Estimated by a model fitted to DFT

[ML-estimated r2SCAN+rVV10] cubic CoGa(111)/fcc aluminum(100) junction: interface separation energy = 4.07 J/m^2
[ML-estimated r2SCAN+rVV10] hexagonal magnesium diboride (10-11)/hexagonal molybdenum ditelluride (0001) junction (remark: this method failed a lab check: work of separation): interface separation energy = 0.51 J/m^2
[ML-estimated r2SCAN+rVV10] orthorhombic dinickel germanide (100)/tetragonal Mn2Au(001) junction: interface separation energy = 3.21 J/m^2
[ML-estimated r2SCAN+rVV10] rhombohedral Ti5Al2C3(0001)/trigonal MgO2H2(0001) junction (remark: this method failed a lab check: work of separation): interface separation energy = 0.9 J/m^2
[ML-estimated r2SCAN+rVV10] tungsten carbide-type molybdenum monocarbide (10−11)/bismuth(0001) interface (remark: this method has passed no lab check, and failed one on pairs that react): work of interfacial separation per unit area = 1.35 J/m^2
[ML-estimated r2SCAN+rVV10] P3121 AlPO4(0001) on Cmcm Ca3VN3(010): interface separation energy = 2.45 J/m^2
[ML-estimated r2SCAN+rVV10] cubic YPd3(111)/hexagonal perovskite Ba5Ta4O15(0001) junction (remark: this method failed a lab check: work of separation): interface separation energy = 1.5 J/m^2
[ML-estimated r2SCAN+rVV10] Fm-3m SrO(100) on C2/m AlNbO4(20-1): interface separation energy = 1.24 J/m^2
[ML-estimated r2SCAN+rVV10] orthorhombic vanadium monoboride (010)/cubic lanthanum(100) junction: interface separation energy = 2.95 J/m^2
[ML-estimated r2SCAN+rVV10] P4/mbm Hf3Si2(110) on P-4m2 AlInAs2(100) [zincblende (110)] (remark: this method failed a lab check: work of separation): interface separation energy = 2.59 J/m^2
[ML-estimated r2SCAN+rVV10] Pbcn V2C(110) on Fm-3m RbBr(100) (remark: this method failed a lab check: work of separation): interface separation energy = 0.69 J/m^2
[ML-estimated r2SCAN+rVV10] zircon-type gadolinium vanadate (110)/rhombohedral thallium(I) oxide (0001) junction: interface separation energy = 0.31 J/m^2